Properties predicted by machine learning for known or invented materials (not first-principles results)

Y2Ru3Ga in #115 was studied in ML-r²SCAN, where its predicted band gap with spin-orbit coupling equals 0.0 eV.
Y2NiPt in #31 was studied in ML-r²SCAN, where its resistivity times mean free path along worst axis equals 24 ×10⁻¹⁶ Ω m².
YBiSe3 in #187 was studied in ML-r2SCAN + spin-orbit coupling, where its conduction spin splitting equals 147 meV.
Y3Sn in Pm-3m was studied in ML-r²SCAN, where its interband ε2 (2 eV) equals 13.
Within ML-r2SCAN+rVV10 shifted to the HSE06 gap, LaAuTe2 in #1 is found to have an efficiency of an ideal solar cell 0.5 μm thick by direct absorption of 21 %.
LaBi3Ge5HBO17 in #1 was studied in ML-r2SCAN + spin-orbit coupling, where its valence spin splitting equals 5.4 meV.
YCu14Co in Amm2 was studied in ML-r²SCAN, where its resistivity times mean free path equals 16 ×10⁻¹⁶ Ω m².
Mn4O2SCl2 in C2/m was studied in ML-HSE, where its predicted least direct gap with spin-orbit coupling equals 3.3 eV.